Surrogate-model predictions

Formula	Theory	Remark	Work per unit area to separate the interface into two free surfaces [J/m^2]
Cmcm NbB (010) on top of F-43m ScPtSb (110)	ML-estimated r2SCAN+rVV10	this method failed a lab check: work of separation	3